# Estimates from a network trained on simulations for possibly hypothetical materials

Task: estimate the ML-r²SCAN result for Mg4CuIn3 (space group P4/mmm, No. 123).
Answer: solar energy absorption of an opaque layer 14.4 %

Task: estimate the ML-r²SCAN result for Zr4TeAu4 (space group I4/m, No. 87).
Answer: solar energy absorption of an opaque layer 44.8 %

Q: What does ML-r²SCAN give for Sn6Pd5 (space group Immm, No. 71)?
A: The solar energy absorption of an opaque layer is 30.4 %.

Q: What does ML-r²SCAN give for ZrNiAl2 (space group R-3m)?
A: The solar energy absorption of an opaque layer is 45.7 %.